Surrogate-model predictions for known or invented materials:

With ML-r²SCAN, we obtain for wurtz-kesterite Li<sub>2</sub>ZnSnS<sub>4</sub> (remark: without LO-TO splitting) a highest-frequency Γ mode without LO–TO splitting of 400 cm^-1.